# Neural-network predictions for materials that may not exist (not first-principles results)

With ML-r2SCAN meta-GGA, we obtain for V_B⁰ in Fe₅DyB₂ (Immm, #71) (B-rich) a formation energy of 2.09 eV.
With ML-r2SCAN meta-GGA, we obtain for V_W⁰ in Ir₆RuW₅ (Immm, #71) (W-rich) a formation energy of 2.76 eV.